Estimates, from a fitted model

Table. ML-estimated total thermal conductivity [W/(m K)].
RbAg5Te3 0.193
Tl₁.₉Cs₀.₁TeBr₆ 0.386
manganese mercury sulfide (MnHgS₂) 1.37
CuI₈O₂₆S₃ 1.74
Rb3EuP2O8 2.45
ClIn₃S₄ 1.42
potassium holmium tungsten oxide (KHoW₂O₈) [C2/c] 2.91